To the reader: each result here is what a machine-learned model estimates the named functional would give, not a calculation or measurement. Some random noise has been added.

Entry for the Co–C complex (Co(i)–C(Zn)) in TeZn (F-43m, cubic): estimated HSE06 binding energy (positive if they attract) (between neutral defects) = 2.9 eV.
The value we adopt for the estimated r2SCAN bulk-to-interface transfer energy (dopant energy at the best interface site minus that in the semiconductor) of substitutional Te at the interface between La and SiGe(001) (remark: an idealized interface) is -2.57 eV.
Property: complex binding energy (neutral defects, energy cost of separating the pair); system: a pair made of a Ni interstitial and a Ru interstitial (Ni<sub>i</sub>–Ru<sub>i</sub>) in diamond cubic Si (Fd-3m); estimated HSE06 value: about 1.0 eV.
The value we adopt for the estimated r2SCAN relaxed adhesion energy (work per area to split the interface, minimized over which surface keeps the impurity) of Ag(001) deposited over 8.5 atoms/nm² of F on Pd2Si(11-21) (remark: not checked against measurements) is about 0.58 J m-2.
Evaluating the binding energy for neutral pair from neutral constituents (positive if bound) for a pair made of the aluminum interstitial and the silver interstitial in diamond-cubic germanium (Fd-3m) with estimated HSE06 gives 1.0 eV.
According to estimated HSE06, the pair binding energy for neutral defects (energy cost of separating the pair) for the Al_i–S_i pair in Si equals about 1.2 eV.
The value we adopt for the estimated HSE06 association energy (neutral pair from neutral constituents, positive means attraction) of the N(i)–Co(i) pair in zinc-blende GaAs is 2.2 eV.
At the estimated HSE06 level, the binding energy (positive if they attract) (between neutral defects) for interstitial Ag next to interstitial Fe in wurtzite AlN (P63mc) is 1.2 eV.
Method: estimated r2SCAN+rVV10; property: relaxed adhesion energy (work per area to split the interface, minimized over which surface keeps the impurity); structure: In(101) on Ti-terminated Ti5Si3(0001) with 9.1e14 Zr atoms per square centimetre between them (remark: this method has passed no lab check, and failed one on pairs that react); value: 2.7 J m-2.
For the relaxed separation work (lower of the values for leaving the impurity on the film or on the substrate) for the Ca(111)/Ti-terminated Ti2AlC(0001) stack with Cl at an areal density of 5.2 nm^-2 between the layers (remark: this method has passed no lab check, and failed one on pairs that react), the estimated r2SCAN+rVV10 value is about 1.31 J m-2.
